* Al2Ca3Si3O12 garnet, La on the Ca site (La_Ca), in the growth limit that most favours this defect: ML-r2SCAN with HSE06 band edges (remark: further charges may be stable) formation energy with Fermi level in mid gap -0.07 eV